Machine-learning estimates, not calculations

formula, symmetry, case, functional, result
polar orthorhombic hafnium oxide, #29, Li substitutional on Hf complexed with a Ta substitutional on Hf, ML-predicted HSE06, binding energy (positive if they attract) (Li_Hf(0) + Ta_Hf(+1) → Li_Hf–Ta_Hf(+1)) 0.37 eV
diamond-cubic Ge, Fd-3m, N on Ge's site next to Pd on Ge's site, estimated HSE06, binding energy (positive if they attract) (N_Ge(+1) + Pd_Ge(0) → N_Ge–Pd_Ge(+1)) 1.13 eV
diamond (carbon), -, H on a lattice site complexed with a single vacancy, surrogate HSE06, binding energy (positive if they attract) (Fermi level at the conduction band's bottom) -0.54 eV
romarchite (tin monoxide), -, Si substitutional on Sn complexed with interstitial C, estimated HSE06, binding energy (positive if they attract) (Si_Sn(0) + C_i(+2) → Si_Sn–C_i(+2)) 1 eV